Properties predicted by machine learning for materials that may not exist:

Calculations on SnAg5Nb3MgO13 in Pc, #7 with ML-HSE06 yield a predicted bandgap of 2.93 eV.
With ML-HSE06, we obtain for AmCO2Cl in P2_1/m, #11 a predicted bandgap of 3.11 eV.
With ML-HSE06, we obtain for YRb6Te7I in Immm, #71 a predicted bandgap of 1.32 eV.
With ML-HSE06, we obtain for Zr28CsSe30 in Pmm2, #25 a predicted bandgap of 0.00 eV.
With ML-HSE06, we obtain for Mg2CaSi4 in Pmma, #51 a predicted bandgap of 0.00 eV.
With ML-HSE06, we obtain for MgHfNiZn in P-62m a predicted bandgap of 0.00 eV.
With ML-HSE06, we obtain for C16H19ClFN in P-1 a predicted bandgap of 4.53 eV.
Calculations on AlTe in R-3m, #166 with ML-HSE06+D3 yield a predicted bandgap of 1.37 eV.
Calculations on Be3CuS3O in R32 with ML-HSE06 yield a predicted bandgap of 0.49 eV.
With ML-HSE06, we obtain for MnLiNaCl6 in P312, #149 a predicted bandgap of 2.24 eV.
With ML-DD-r2SCANH with spin-orbit coupling, we obtain for NbAsSe4 in Pna2_1, #33 a predicted bandgap of 1.07 eV.
Calculations on CsAsBr4 in P-1, #2 with ML-HSE06 yield a predicted bandgap of 3.47 eV.
With ML-HSE06, we obtain for Bi2Na2Rb3Fr in P3m1, #156 a predicted bandgap of 0.34 eV.
With ML-HSE06, we obtain for Ac9InAs3S19 in R3m a predicted bandgap of 0.32 eV.
Calculations on C24H18BrCo2KO8 in P-1 with ML-HSE06 yield a predicted bandgap of 3.58 eV.
With ML-HSE06, we obtain for ZrTi8NiBa10O30 in I4/mmm, #139 a predicted bandgap of 1.91 eV.
Calculations on SnMnTl2Se4 in I-42m, #121 with an ML model of an optimally tuned hybrid with spin-orbit coupling yield a predicted bandgap of 1.35 eV.
Calculations on C7H5NO3S in P2_1/c, #14 with ML-HSE06 yield a predicted bandgap of 3.58 eV.
Calculations on Ba2Zn(AsO4)2 in C2/m with an ML model of an optimally tuned hybrid with spin-orbit coupling yield a predicted bandgap of 6.59 eV.
Calculations on SrCaP12 in P2/c with ML-GW (G0W0 from r2SCAN) yield a predicted bandgap of 2.04 eV.
Calculations on Ba6Te8PIr3Rh2 in P-31m, #162 with ML-HSE06 yield a predicted bandgap of 0.00 eV.
Calculations on I10H9Cl2N3Zn in P-1, #2 with ML-HSE06 yield a predicted bandgap of 1.88 eV.
With an ML model of an optimally tuned hybrid with spin-orbit coupling, we obtain for ZrAcLi4BrO5 in Pc, #7 a predicted bandgap of 6.54 eV.
With ML-HSE06, we obtain for Cs3LuCuCl8 in C2/m a predicted bandgap of 2.69 eV.